Estimates, from a fitted model

Columns: ML-estimated heat of formation [eV/atom]; ML-estimated average atomic volume [Å³/atom]
intermetallic Pu2TiAl, -0.29 22
strontium uranium sulfide (SrUS4), -1.76 24